## β-Al0.25In0.5Ga1.25O3/β-Al1.25In0.25Ga0.5O3 on β-Ga2O3(001)
an ML model of a dielectric-dependent hybrid + SOC results
remark: this method failed a lab check
conduction band step from β-Al₀.₂₅In₀.₅Ga₁.₂₅O₃ to β-Al₁.₂₅In₀.₂₅Ga₀.₅O₃: 0.9 eV